Neural-network predictions for known or invented materials

Task: estimate the ML-r2SCAN+rVV10 with HSE06 band edges result for monolayer SnO on NbN(100) (remark: this method failed a lab check).
Answer: Schottky barrier to the conduction band 1.36 eV

Task: estimate the ML-r2SCAN+rVV10 with HSE06 band edges result for the Ta(111)/1L WSSe (S side down) junction (remark: this method failed a lab check).
Answer: Schottky barrier to the conduction band 0.69 eV

Q: What does ML-r2SCAN+rVV10 with HSE06 band edges give for the Zn(10-10)/1L BiOI junction (remark: this method failed a lab check)?
A: The Schottky barrier to the conduction band is -0.32 eV.

Task: estimate the ML-r2SCAN+rVV10 with HSE06 band edges result for the Nb2CS2/1L WSSe (S side down) junction (remark: this method failed a lab check).
Answer: Schottky barrier to the conduction band 1.51 eV

Q: What does ML-r2SCAN+rVV10 with HSE06 band edges give for monolayer PtSe2 on NiSi2(111) (remark: this method failed a lab check)?
A: The Schottky barrier to the conduction band is 0.81 eV.

Task: estimate the ML-r2SCAN+rVV10 with HSE06 band edges result for the Rh(110)/1L WSi2N4 junction (remark: this method failed a lab check).
Answer: Schottky barrier to the conduction band 0.72 eV

Q: What does ML-r2SCAN+rVV10 with HSE06 band edges give for monolayer α-In2Se3 (tetrahedral In down) on Pt3Sn(111) (remark: this method failed a lab check)?
A: The Schottky barrier to the conduction band is 0.74 eV.

Q: What does ML-r2SCAN+rVV10 with HSE06 band edges give for the RuO2(110)/1L PbI2 junction (remark: this method failed a lab check)?
A: The Schottky barrier to the conduction band is 1.17 eV.

Q: What does ML-r2SCAN+rVV10 with HSE06 band edges give for the Ru(10-10)/1L GeSe junction (remark: this method failed a lab check)?
A: The Schottky barrier to the conduction band is 0.67 eV.

Task: estimate the ML-r2SCAN+rVV10 with HSE06 band edges result for the Pb(110)/1L SnS junction (remark: this method failed a lab check).
Answer: Schottky barrier to the conduction band 0.77 eV

Q: What does ML-r2SCAN+rVV10 with HSE06 band edges give for the AuAl2(111)/1L SnSe junction (remark: this method failed a lab check)?
A: The Schottky barrier to the conduction band is 0.67 eV.

Q: What does ML-r2SCAN+rVV10 with HSE06 band edges give for the HfTe2/1L MoSSe (S side down) junction (remark: this method failed a lab check)?
A: The Schottky barrier to the conduction band is 0.50 eV.

Q: What does ML-r2SCAN+rVV10 with HSE06 band edges give for the Zn(10-10)/1L Bi2Se3 junction (remark: this method failed a lab check)?
A: The Schottky barrier to the conduction band is -0.78 eV.

Q: What does ML-r2SCAN+rVV10 with HSE06 band edges give for the Re(0001)/1L GeS junction (remark: this method failed a lab check)?
A: The Schottky barrier to the conduction band is 0.96 eV.

Q: What does ML-r2SCAN+rVV10 with HSE06 band edges give for the Bi(0001)/1L BiOBr junction (remark: this method failed a lab check)?
A: The Schottky barrier to the conduction band is -0.30 eV.

Q: What does ML-r2SCAN+rVV10 with HSE06 band edges give for the Zn(0001)/1L PdS2 junction (remark: this method failed a lab check)?
A: The Schottky barrier to the conduction band is 0.49 eV.

Task: estimate the ML-r2SCAN+rVV10 with HSE06 band edges result for the Ag(110)/1L ZrS3 junction (remark: this method failed a lab check).
Answer: Schottky barrier to the conduction band 0.05 eV

Q: What does ML-r2SCAN+rVV10 with HSE06 band edges give for the W(111)/1L BiOCl junction (remark: this method failed a lab check)?
A: The Schottky barrier to the conduction band is -0.55 eV.

Task: estimate the ML-r2SCAN+rVV10 with HSE06 band edges result for the Hf(0001)/1L ZrS3 junction (remark: this method failed a lab check).
Answer: Schottky barrier to the conduction band -0.02 eV

Task: estimate the ML-r2SCAN+rVV10 with HSE06 band edges result for the Al(100)/1L TiS3 junction (remark: this method failed a lab check).
Answer: Schottky barrier to the conduction band 0.10 eV

Task: estimate the ML-r2SCAN+rVV10 with HSE06 band edges result for the Sb(0001)/1L PtSe2 junction (remark: this method failed a lab check).
Answer: Schottky barrier to the conduction band 0.41 eV

Q: What does ML-r2SCAN+rVV10 with HSE06 band edges give for the TiTe2/1L SnS junction (remark: this method failed a lab check)?
A: The Schottky barrier to the conduction band is 1.72 eV.

Task: estimate the ML-r2SCAN+rVV10 with HSE06 band edges result for monolayer InSe on Os(0001) (remark: this method failed a lab check).
Answer: Schottky barrier to the conduction band 0.74 eV

Q: What does ML-r2SCAN+rVV10 with HSE06 band edges give for the ZrSiS/1L MoSSe (S side down) junction (remark: this method failed a lab check)?
A: The Schottky barrier to the conduction band is 0.55 eV.

Q: What does ML-r2SCAN+rVV10 with HSE06 band edges give for monolayer antimonene on HfSiS (remark: this method failed a lab check)?
A: The Schottky barrier to the conduction band is 1.22 eV.

Task: estimate the ML-r2SCAN+rVV10 with HSE06 band edges result for the PdTe2/1L MoSSe (S side down) junction (remark: this method failed a lab check).
Answer: Schottky barrier to the conduction band 0.49 eV

Q: What does ML-r2SCAN+rVV10 with HSE06 band edges give for the Cu3Au(111)/1L MoSe2 junction (remark: this method failed a lab check)?
A: The Schottky barrier to the conduction band is 0.63 eV.

Q: What does ML-r2SCAN+rVV10 with HSE06 band edges give for the PdBi2/1L SnSe junction (remark: this method failed a lab check)?
A: The Schottky barrier to the conduction band is 0.60 eV.

Q: What does ML-r2SCAN+rVV10 with HSE06 band edges give for the Sn(100)/1L ZrNCl junction (remark: this method failed a lab check)?
A: The Schottky barrier to the conduction band is 0.19 eV.

Q: What does ML-r2SCAN+rVV10 with HSE06 band edges give for the Tl(0001)/1L PbI2 junction (remark: this method failed a lab check)?
A: The Schottky barrier to the conduction band is -0.43 eV.

Q: What does ML-r2SCAN+rVV10 with HSE06 band edges give for the Cu(111)/1L GeSe junction (remark: this method failed a lab check)?
A: The Schottky barrier to the conduction band is 0.93 eV.

Task: estimate the ML-r2SCAN+rVV10 with HSE06 band edges result for the Ir(100)/1L SnS junction (remark: this method failed a lab check).
Answer: Schottky barrier to the conduction band 0.80 eV